According to ML-DFT (r2SCAN), Ta2NbPt (P42/mmc, #131) has a Poisson's ratio (μ) of 0.304. At the ML-DFT (r2SCAN) level, NbMoWO8 (P-3m1) shows a Poisson's ratio (μ) of 0.248. At the ML-DFT (r2SCAN) level, ScAl4N4 (I4/m, #87) shows a Poisson's ratio (μ) of 0.237. At the ML-DFT (r2SCAN) level, Cu3PtMg3Sn2 (P31m, #157) shows a Poisson's ratio (μ) of 0.303. According to ML-DFT (r2SCAN), Ag6BeSe5 (C2/m) has a Poisson's ratio (μ) of 0.381. At the ML-DFT (r2SCAN) level, SrCaCuAl (Amm2) shows a Poisson's ratio (μ) of 0.320. At the ML-DFT (r2SCAN) level, Rb3SrSn4F19 (C2/c, #15) shows a Poisson's ratio (μ) of 0.290. At the ML-DFT (r2SCAN) level, NbInFe6Pd4Au2 (C2/m, #12) shows a Poisson's ratio (μ) of 0.358.